| Compound | Symmetry | System | Method | Remark | Result |
|---|---|---|---|---|---|
| Zr | P6/mmm | dilute Mo solute | ML-DFT (r2SCAN) | - | enthalpy of solution from the pure element 1.12 eV |
| amorphous SrTe₄ | - | - | ML-r2SCAN+rVV10 | a learned potential made the glass | Young's modulus 22.8 GPa |
| Al1 C1 | P6₃/mmc, No. 194 | - | ML-r2SCAN+rVV10 | - | formation enthalpy 0.08 eV atom⁻¹ |
| Cs2 Na1 Se4 Ta1 | P312, No. 149 | - | ML-r2SCAN+rVV10 | - | formation enthalpy -1.29 eV atom⁻¹ |